# Machine-learning estimates for real and hypothetical materials

| crystal | space group | system | functional | surface formation energy [J m-2] |
|---|---|---|---|---|
| RbWSbO6 | Ima2 | (1 1 2) slab | ML-r2SCAN | 1.0 |